Rough figures, taken from calculations and perturbed at random.

In the case of tetragonal TaO2(100) on hexagonal Hf(0001), the work of separation from approximate r2SCAN+rVV10 is about 2.5 J m-2.
Entry for cubic PbS(110) on tetragonal HfO2(100): approximate r2SCAN+rVV10 work of separation = about 1.06 J m-2.
Density functional theory with approximate r2SCAN+rVV10 puts the work of separation for R-3m BaGeF6(10-10) on I4/mmm Na4OI2(001) at about 0.2 J m-2.
As for P-6m2 WN(0001) on F-43m GaP(111)B (remark: this method failed a lab check: work of separation), the work of separation with approximate r2SCAN+rVV10 comes out at about 3.9 J m-2.
We report the approximate r2SCAN+rVV10 work of separation for tetragonal Ta5Ge3(101) on hexagonal AgCoO2(0001) (remark: this method failed a lab check: work of separation) as 3.21 J m-2.
Modelling the Ag(111)/MoB2(01−12) interface with approximate r2SCAN+rVV10, one finds that the work of separation is 2.53 J m-2.
For CoAl(110) on HfC(110) (rock salt structure), the work of separation at the approximate r2SCAN+rVV10 level of theory is about 4.42 J m-2.
The value we adopt for the approximate r2SCAN+rVV10 work of separation of orthorhombic PtSi(101) on rhombohedral Pt2Te3(0001) is 1.6 J m-2.
The approximate r2SCAN+rVV10 number for the work of separation of Cu3Au(111) on Na2O(110) (antifluorite structure) (remark: this method failed a lab check: a work of adhesion's change between two substrates) is about 1.0 J m-2.
